Provenance: each value below was estimated by a machine-learned model emulating the named method, and none was calculated or measured. Some random noise has been added.

As for the Ti(0001)-on-BaO-terminated cubic perovskite-structured BaZrO3(001) interface carrying 8.5 atoms/nm² of chlorine (remark: this method failed a lab check: a work of adhesion's change between two substrates), the interfacial work of separation with estimated r2SCAN+rVV10 comes out at 0.80 J m⁻².
System: the Cl_i defect at the interface between HfGa2 and Ge(001) (remark: an idealized interface); functional: estimated r2SCAN meta-GGA; dopant segregation energy (positive if the dopant prefers the semiconductor interior to every interface site): -2.6 eV.
At the estimated r2SCAN meta-GGA level, the dopant segregation energy (best interface site relative to the semiconductor interior, negative if the interface is preferred) for an interstitial manganese atom at the interface that Si(001) forms with a-Ga0.7La0.3O1.5 (remark: an idealized interface; a learned potential made the glass) is about -0.15 eV.
Method: estimated HSE06 hybrid DFT; property: pairing energy (neutral pair from neutral constituents, positive if bound); structure: the fluorine–sodium complex (F<sub>Ge</sub>–Na<sub>Ge</sub>) in zinc blende Si<sub>0.5</sub>Ge<sub>0.5</sub> (F-43m, ordered alloy structure); value: 3.3 eV.
With exchange and correlation described by estimated r2SCAN+rVV10, the relaxed work of separation (impurity left on the energetically preferred surface) for the Ce(111)/TiSi2(111) (C54 type) junction incorporating boron at a dose of 5.2e14 cm^-2 (remark: this method has passed no lab check, and failed one on pairs that react) is about 2.87 J m⁻².
The entry for the Sb(0001)/Nb-terminated aluminium diboride-structured NbB2(0001) interface after the addition of fluorine at a coverage of 3/4 ML (remark: not checked against measurements) records the estimated r2SCAN meta-GGA relaxed film-substrate work of separation as about 0.8 J m⁻².
Q: What is the estimated r2SCAN meta-GGA best-site segregation energy (interface minus semiconductor interior) for chromium at an interstitial site at the buried interface of Ir-covered Ge(001) (remark: an idealized interface)? A: -3.3 eV.
The table lists the estimated HSE06 hybrid DFT total neutral-cluster binding energy for the Mg3SV cluster in diamond cubic Si (Fd-3m) as 6.7 eV.
[estimated r2SCAN meta-GGA] The interfacial segregation energy (energy at the preferred interface site, taking the semiconductor interior as zero) for interstitial palladium at the Ni3Sb (relaxed from COD 1537947)/Si(111) interface (remark: an idealized interface) is -1.9 eV.
Modelling NiAl(110) bonded to anti-rutile-structured Ti2N(110) with chromium at a coverage of 0.25 ML in between (remark: this method has passed no lab check, and failed one on pairs that react) with estimated r2SCAN+rVV10, one finds that the film-substrate work of separation (including relaxation, with the impurity remaining on the surface where it is more stable) is 3.7 J m⁻².
The interstitial binding energy (relative to the existing neutral cluster and a distant neutral interstitial, positive if bound) for diamond cubic Si (Fd-3m) containing an interstitial chromium atom attached to the vacancy-centred MgV cluster, according to estimated HSE06 hybrid DFT, is 2.29 eV.
Within estimated HSE06 hybrid DFT, the pair binding energy for neutral pair from neutral constituents (positive if bound) for a platinum interstitial defect neighboring a magnesium substitutional in diamond-cubic Ge (Fd-3m) comes to about 1.97 eV.
